monoclinic BiNa3Sb2F12 in P2_1 by ML-DFT-r2SCAN => αe 8.2
orthorhombic Bi2La4Te9 in Pnma by ML-r2SCAN+rVV10 and r2SCAN => αe 0.75
tetragonal Bi2Mg4RbAs in P4/mmm by ML-r2SCAN+rVV10 and r2SCAN => αe 0.66
rhombohedral MnCd4Se5 in R3m by ML-DFT-r2SCAN => αe 0.44
trigonal Cu2Zn4Be3Ge3Se12 in P3m1 by ML-DFT-r2SCAN => αe 0.63
tetragonal Ta2BeO6 in P4_2/mnm by ML-DFT-r2SCAN => αe 3.08
orthorhombic ordered Ba0.5Ca0.5SnTe3 in Pmn2_1 by ML-DFT-r2SCAN => αe 0.74
Bi3SbMo3H4WO16 in Cm by ML-DFT-r2SCAN => αe 4.4